# Predictions of a model fitted to DFT for materials that may not exist (not simulated directly)

When Rh2Pt3IrFe3Ta3 (space group No. 166) is calculated with ML-r2SCAN, the ρ × λ (best axis) is 16 ×10⁻¹⁶ Ω m².
We ran ML-r²SCAN+rVV10 on Sm2Cu2Cd intermetallic (space group No. 127) and found that its ρ × λ (best axis) is 11 ×10⁻¹⁶ Ω m².